Learned estimates of DFT results for possibly hypothetical materials (not simulated directly)

Within ML-r²SCAN with HSE06 band edges, a strontium interstitial (Sr_i) in CaSr2O3 (I4/mcm, No. 140) (remark: further charges may be stable) is found to have a transition level ε(+/0) measured from the VBM of 4.84 eV.
Within ML-r²SCAN with HSE06 band edges, N vacancy in BaCN2 (R-3m) (remark: further charges may be stable) is found to have a transition level ε(+/0) measured from the VBM of 3.39 eV.
Within ML-HSE06 hybrid DFT, a sulfur antisite on the lithium site (S_Li) in LiInS2 (I4_1/amd, No. 141) (remark: further charges may be stable) is found to have a transition level ε(+/0) measured from the VBM of 1.34 eV.
Within ML-DD-RSH-CAM, nitrogen replacing oxygen (N_O) in ZnInGaO4 (Cmcm, No. 63) (remark: further charges may be stable) is found to have a transition level ε(+/0) measured from the VBM of 0.71 eV.
Hydrogen at an interstitial site (H_i) in Lu(SeO3)F (P2_1/m, No. 11) was studied in ML-HSE06 hybrid DFT (remark: further charges may be stable), where its transition level ε(+/0) measured from the VBM equals 2.89 eV.
Within ML-DD-RSH-CAM, Ga on Zn's site in ZnGa2GeAs4 (I-42m) (remark: further charges may be stable) is found to have a transition level ε(+/0) measured from the VBM of 1.28 eV.
Within ML-r²SCAN with HSE06 band edges, cobalt replacing zinc (Co_Zn) in Zn2Si2As3P (C2, No. 5) (remark: further charges may be stable) is found to have a transition level ε(+/0) measured from the VBM of 0.05 eV.
Within ML-r²SCAN with HSE06 band edges, Mg on Cu's site in CuSi2P3 (Cc) (remark: further charges may be stable) is found to have a transition level ε(+/0) measured from the VBM of 0.94 eV.
Within ML-HSE06 hybrid DFT, Sn on F's site in BaRa3F8 (Pm-3m) (remark: further charges may be stable) is found to have a transition level ε(+/0) measured from the VBM of 4.13 eV.
Within ML-HSE06 hybrid DFT, niobium replacing titanium (Nb_Ti) in Ba2TiS4 (P2_1/m, No. 11) (remark: further charges may be stable) is found to have a transition level ε(+/0) measured from the VBM of 2.54 eV.
Within ML-HSE06 hybrid DFT, interstitial H in Rb2PdF6 (Fm-3m) (remark: further charges may be stable) is found to have a transition level ε(+/0) measured from the VBM of 2.16 eV.
Neodymium replacing barium (Nd_Ba) in Ba2Si5N8 (Pmn2_1, No. 31) was studied in ML-HSE06 hybrid DFT (remark: further charges may be stable; 4f levels left out), where its transition level ε(+/0) measured from the VBM equals 3.49 eV.
Niobium replacing tin (Nb_Sn) in Ti4SnO10 (P4_2/mnm, No. 136) was studied in ML-DD-RSH-CAM (remark: further charges may be stable), where its transition level ε(+/0) measured from the VBM equals 3.45 eV.
A palladium antisite on the selenium site (Pd_Se) in BePdSe2 (P4_2/mmc, No. 131) was studied in ML-r²SCAN+rVV10 with HSE06 band edges (remark: further charges may be stable), where its transition level ε(+/0) measured from the VBM equals 0.50 eV.
Selenium replacing oxygen (Se_O) in Ag2O3 (Fdd2, No. 43) was studied in ML-r²SCAN with HSE06 band edges (remark: further charges may be stable), where its transition level ε(+/0) measured from the VBM equals 0.99 eV.
Within ML-DD-RSH-CAM, Si on Zr's site in Ba3PtZrS6 (P-1) (remark: further charges may be stable) is found to have a transition level ε(+/0) measured from the VBM of 0.47 eV.
Within ML-r²SCAN with HSE06 band edges, chlorine replacing oxygen (Cl_O) in Al3O3As (R-3m, No. 166) (remark: further charges may be stable) is found to have a transition level ε(+/0) measured from the VBM of 2.43 eV.
A potassium interstitial (K_i) in KLiSn2Te3 (P6_3mc, No. 186) was studied in ML-r²SCAN with HSE06 band edges (remark: further charges may be stable), where its transition level ε(+/0) measured from the VBM equals 1.23 eV.
An oxygen vacancy (V_O) in NiZrO3 (Pm-3m, No. 221) was studied in ML-r²SCAN with HSE06 band edges (remark: further charges may be stable), where its transition level ε(+/0) measured from the VBM equals 2.70 eV.
Within ML-r²SCAN with HSE06 band edges, fluorine replacing oxygen (F_O) in SrGaTaO5 (C2/c, No. 15) (remark: further charges may be stable) is found to have a transition level ε(+/0) measured from the VBM of 4.76 eV.
Within ML-r²SCAN with HSE06 band edges, gallium replacing tantalum (Ga_Ta) in Tl3TaS4 (P3m1, No. 156) (remark: further charges may be stable) is found to have a transition level ε(+/0) measured from the VBM of 0.41 eV.
Within ML-HSE06 hybrid DFT, a fluorine vacancy (V_F) in CaWTeO5F2 (P2_1/c, No. 14) (remark: further charges may be stable) is found to have a transition level ε(+/0) measured from the VBM of 3.72 eV.
Within ML-DD-RSH-CAM, lithium at an interstitial site (Li_i) in NaPO3 (P-1, No. 2) (remark: further charges may be stable) is found to have a transition level ε(+/0) measured from the VBM of 8.87 eV.
Within ML-DD-RSH-CAM, S vacancy in LaBS3 (Pnma) (remark: further charges may be stable) is found to have a transition level ε(+/0) measured from the VBM of 2.26 eV.